# Estimates from a network trained on simulations (not calculations)

Q: What does ML-r²SCAN+U give for the nickel niobium oxide Ni2NbO5 (P2/c)?
A: The volume is 10.5 Å³ per atom.

Task: estimate the ML-DFT (r2SCAN) result for the lanthanum molybdenum oxide La2Mo4O15 (P-1).
Answer: volume 15.3 Å³ per atom